Machine-learning estimates (not calculations).

Pnna GeAsSe(001) on Immm Rb2PtS2(013), fit 3; ML-r2SCAN+rVV10 with HSE06 band edges; valence band step from Rb2PtS2 to GeAsSe: -1.2 eV
Y2Si2O7 (010) (C2/m)/Pb2ZrTiO6 (110) (I4mm) [perovskite (100)]; ML-r2SCAN+rVV10 with HSE06 band edges; valence band step from Pb2ZrTiO6 to Y2Si2O7: -1.3 eV
Lu2Ti2O7 (100) (Fd-3m)/Tl2O (0001) (R-3m); ML-r2SCAN+rVV10 with HSE06 band edges; valence band step from Tl2O to Lu2Ti2O7: -2.2 eV
CdF2 (110) (Fm-3m)/SiO2 (101) (P43212), fit 2; ML-r2SCAN+rVV10 with HSE06 band edges; valence band step from SiO2 to CdF2: -1.1 eV
C2/c Bi2Se3O10(100) on P-3m1 La2O3(0001), fit 2; ML-r2SCAN+rVV10 with HSE06 band edges; valence band step from La2O3 to Bi2Se3O10: -1.2 eV
I4/mmm La2O2Te(103) on Cc Cu2GeS3(010), fit 2; ML-r2SCAN+rVV10 with HSE06 band edges; valence band step from Cu2GeS3 to La2O2Te: 0.1 eV
BAs (110) (F-43m)/CuInS2 (110) (I-42d), fit 2; ML-r2SCAN+rVV10 with HSE06 band edges; valence band step from CuInS2 to BAs: 0.7 eV
Y2O3 (110) (Ia-3)/MoTe2 (0001) (P63/mmc); ML-r2SCAN+rVV10 with HSE06 band edges; valence band step from MoTe2 to Y2O3: -1.2 eV